# Machine-learning estimates for materials that may not exist (not calculations)

We ran ML-HSE on Sr3TeO6 in P21/c and found that its estimated energy gap is 5.28 eV. When rhombohedral ZnBeReMoN<sub>4</sub> in R3m, #160 is calculated with ML-HSE, the estimated energy gap is 0.38 eV. When Rb4Bi3AsF16 in R-3m is calculated with ML-DD-r²SCANH with spin-orbit coupling, the estimated energy gap is 6.96 eV. When triclinic Rb<sub>2</sub>TiO<sub>3</sub> in P-1, #2 is calculated with ML-GW (G₀W₀@r²SCAN), the estimated energy gap is 6.35 eV. When orthorhombic Y<sub>6</sub>MnGe<sub>2</sub>S<sub>14</sub> in Aea2, #41 is calculated with ML-HSE, the estimated energy gap is 2.78 eV. We ran ML-HSE on monoclinic CuC<sub>10</sub>N<sub>3</sub>H<sub>9</sub>Cl<sub>2</sub> in C2, #5 and found that its estimated energy gap is 3.11 eV. When SmAuSe2 in P21/c is calculated with ML-HSE (remark: 4f levels left out), the estimated energy gap is 1.38 eV. We ran ML-HSE on cubic BaSrCdSeO<sub>6</sub> in F-43m, #216 and found that its estimated energy gap is 1.98 eV. When VP2O7 in P21/m is calculated with ML-HSE, the estimated energy gap is 3.08 eV. We ran ML-HSE on tetragonal Cd<sub>20</sub>PoS<sub>19</sub> in I-4, #82 and found that its estimated energy gap is 1.51 eV. We ran ML-HSE on Ho2Si2O7 in P2/m (remark: 4f levels left out) and found that its estimated energy gap is 6.70 eV. We ran ML-HSE on Ta4WMo in P4/mmm and found that its estimated energy gap is 0.00 eV. We ran ML-HSE on cubic CoFeIrGe in F-43m, #216 and found that its estimated energy gap is 0.00 eV. When triclinic Ba<sub>2</sub>Al<sub>13</sub>SiAs<sub>2</sub>P<sub>11</sub> in P-1, #2 is calculated with ML-HSE, the estimated energy gap is 1.35 eV. When rhombohedral Rb<sub>2</sub>U<sub>3</sub>HfO<sub>12</sub> in R-3m, #166 is calculated with ML-HSE, the estimated energy gap is 3.74 eV. When KZn2AlTe4 in I-42m is calculated with ML-DD-RSH-CAM with spin-orbit coupling, the estimated energy gap is 2.24 eV.